This document contains no calculations or measurements, only machine-learned estimates of what each named method would give. Some random noise has been added.

Using ML-r2SCAN, we find that the film-substrate work of separation (including relaxation, with the impurity remaining on the surface where it is more stable) for LaScO3(100) (orthorhombic perovskite structure) covered first with 0.12 ML of O and then with Cr(110) (remark: not checked against measurements) is 1.9 J/m².
The relaxed interfacial work of separation for the Nb(110)/rock salt-type HfN(110) stack with Zr at 5.8 atoms per nm² between the layers (remark: this method has passed no lab check, and failed one on pairs that react), according to ML-r2SCAN+rVV10, is 3.3 J/m².
Density functional theory with ML-HSE06 puts the interstitial binding energy (relative to the existing neutral cluster and a distant neutral interstitial, positive if bound) for Ge containing one O atom in an interstitial position attached to a single Ga2V defect at 2.71 eV.
Property: interstitial detachment energy (cost of moving the added interstitial far from the cluster, all species neutral); system: a single Pd interstitial trapped by a vacancy whose nearest neighbours include four Mg in Si (Fd-3m); ML-HSE06 value: about 3.1 eV.
Based on ML-r2SCAN, the film-substrate work of separation (including relaxation, with the impurity remaining on the surface where it is more stable) for V-ended VB2(0001) (aluminium diboride structure) coated with CoAl(110), with 9.4e14 P atoms per square centimetre at the boundary (remark: not checked against measurements) is estimated at 2.57 J/m².
With exchange and correlation described by ML-HSE06, the pairwise binding energy for the Co_i defect as a nearest neighbour of the Fe_i defect in SiGe, ordered as zinc blende (the real alloy is random) (remark: all defects neutral) is 1.3 eV.
Based on ML-r2SCAN, the relaxed separation energy per unit area for SnO2(101) (rutile structure) coated with Pd(001), with 6.8 atoms/nm² of B at the boundary (remark: not checked against measurements) is estimated at about 1.62 J/m².
This section concerns an extra Ta atom between lattice sites at the Ge(111) face beneath a layer of Pt (remark: an idealized interface), whose segregation energy (final minus initial energy as the dopant leaves the semiconductor interior for the best interface site) in ML-r2SCAN is about -3.7 eV.
In the case of the nearest-neighbour pair of substitutional Ge on the Si site and interstitial Ni in silicon (remark: all defects neutral), the binding energy from ML-HSE06 is 0.47 eV.
Using ML-r2SCAN, we find that the best-site segregation energy (interface minus semiconductor interior) for P on the Si sublattice at the interface between Nb3In (relaxed from COD 1538629) and Si(111) (remark: an idealized interface) is -0.9 eV.
ML-HSE06 puts the defect binding energy (pair and separate parts all uncharged, positive means bound) for interstitial Au with H on the Si sublattice as its nearest neighbour in SiGe (F-43m) at about 3.0 eV.
ML-r2SCAN | a single Be atom replacing Si sitting between the RuO2 film and the SiGe(110) surface (remark: an idealized interface) | segregation energy | about -2.02 eV
For reference, the ML-r2SCAN+rVV10 interfacial work of separation for La-ended La2SiO5(010) (X1 oxyorthosilicate structure) coated with TiN(001), with 1.4e15 atoms/cm² of P at the boundary (remark: this method failed a lab check: a work of adhesion's change between two substrates) is 0.86 J/m2.
Question: For monolayer MoTe2 with a single Zr adatom sitting right next to one Si atom in place of a host Te atom, what is the binding energy (drop in energy from two distant neutral defects to one neutral pair) in ML-HSE06? Answer: 0.6 eV.
